Machine-learning estimates, not calculations

| Crystal | Theory | Work of interfacial separation [J/m²] |
|---|---|---|
| tetragonal Rb2HgO2(001)/ilmenite-type CaSnO3(01-12) junction | ML-r2SCAN+rVV10 | 0.87 |